BiReO5 (Pnc2) by ML-r²SCAN => effective mass of electrons 2.25 mₑ
ScGaGeS4 (P21), interstitial H (H_i), growth conditions giving the lowest defect formation energy by ML-r2SCAN+rVV10 with HSE06 band edges (remark: further charges may be stable) => formation energy with the Fermi level at midgap 1.25 eV